Surrogate-model predictions

crystal & symmetry & system & method & result \\
\hline
cuprite Cu2O & - & Au in interstitial configuration [+1] & ML-estimated r2SCAN & long-range migration barrier 0.56 eV \\
TiSi2 & Fddd & Au on the Ti site paired with a Ti vacancy, C54 & ML-estimated r2SCAN & diffusion barrier 4.33 eV \\
Y3Al5O12 & Ia-3d & vanadium migration by the interstitial mechanism, garnet, charge +3 & ML-hybrid DFT (HSE06) & migration barrier 1.08 eV \\
HfO2 & P21/c & migration of interstitial Fe, monoclinic, charge +2 & ML-estimated r2SCAN & migration barrier 3.47 eV \\